Estimates from a network trained on simulations for possibly hypothetical materials:

[ML-DFT-r2SCAN] amorphous 29.9In2O3-44.2SnO2-26ZnO (mol%) (remark: a learned potential made the glass): dielectric constant κ (static) = 15.5
[ML-DFT-r2SCAN] amorphous Si51B34Al15 oxynitride with 14% N (remark: a learned potential made the glass): dielectric constant κ (static) = 4.47